Crystal, Theory, Remark, Static dielectric constant ε0
amorphous B0.4Si0.36Al0.24O0.77N0.61, ML-r²SCAN, a learned potential made the glass, 6.07
amorphous Zr34Te24Ge23Se19, ML-r²SCAN, a learned potential made the glass, 21.3
amorphous Ga2O3-TiO2-HfO2 (molar ratio 44.9:34.8:20.3), ML-r²SCAN, a learned potential made the glass, 15.4
amorphous Si51Cr49 oxide, ML-r²SCAN, a learned potential made the glass, 6.76
amorphous Hf38Ti28Zr19Al15 oxide, ML-r²SCAN, a learned potential made the glass, 20.6
amorphous B2O3-Nb2O5 (molar ratio 67:33), ML-r²SCAN, a learned potential made the glass, 8.7
amorphous In2O3-ZnO-GeO2-SnO2 (molar ratio 26.6:36.7:21.5:15.2), ML-r²SCAN, a learned potential made the glass, 14.1
amorphous Te40In32Ga28, ML-r²SCAN, a learned potential made the glass, 24.7
amorphous P49Te37Ge14, ML-r²SCAN, a learned potential made the glass, 22.7
"amorphous CaO-MgO (26 mol% MgO, balance CaO)", ML-r²SCAN, a learned potential made the glass, 13.1
amorphous Ge0.67Al0.33O0.98N0.57, ML-r²SCAN, a learned potential made the glass, 9.6
amorphous Se54Sb19Ga17Te10, ML-r²SCAN, a learned potential made the glass, 21.8
amorphous Si0.39K0.35B0.26O1.25N0.07, ML-r²SCAN, a learned potential made the glass, 5.69
amorphous MgO-TeO2-SnO2-B2O3 (molar ratio 43.3:28.9:24.7:3.1), ML-r²SCAN, a learned potential made the glass, 13.1
amorphous P2O5/La2O3-doped SiO2 (6.7 mol% P2O5 and 5 mol% La2O3), ML-r²SCAN, a learned potential made the glass, 5.10
amorphous Sc2O3-Al2O3-MgO (molar ratio 46.2:21.8:31.9), ML-r²SCAN, a learned potential made the glass, 15.1